Task: estimate the ML-r2SCAN, against HSE06's band edges result for a silicon dopant on a phosphorus site in Ca₂PN₃ [Cmc2₁].
Answer: depth of the defect's deepest level from the nearer band edge 0.7 eV

Q: What does ML-r2SCAN+rVV10, against HSE06's band edges give for a bismuth dopant on a selenium site in NaLaSe₂ [I4₁/amd]?
A: The depth of the defect's deepest level from the nearer band edge is 1.3 eV.

Q: What does ML-r2SCAN, against HSE06's band edges give for a nitrogen dopant on an oxygen site in AgInW₂O₈ (silver indium tungstate) [P2/c]?
A: The depth of the defect's deepest level from the nearer band edge is 0.8 eV.

Q: What does ML-r2SCAN+rVV10, against HSE06's band edges give for an antimony dopant on a tellurium site in HgCd₄Te₅ [R3m]?
A: The depth of the defect's deepest level from the nearer band edge is 0.33 eV.

Task: estimate the ML-r2SCAN, against HSE06's band edges result for interstitial hydrogen in CuZn₂AlSe₄ [I4̄2m].
Answer: depth of the defect's deepest level from the nearer band edge 1.1 eV

Q: What does ML-r2SCAN+rVV10, against HSE06's band edges give for interstitial C in Mg4TeSe3 [P3m1]?
A: The depth of the defect's deepest level from the nearer band edge is 0.8 eV.

Q: What does ML-r2SCAN, against HSE06's band edges give for interstitial hydrogen in SrSnO₃ (strontium stannate) [Pnma]?
A: The depth of the defect's deepest level from the nearer band edge is 0.27 eV.

Task: estimate the ML-r2SCAN, against HSE06's band edges result for interstitial lithium in MgBeTe₂ [P4̄m2].
Answer: depth of the defect's deepest level from the nearer band edge 0.34 eV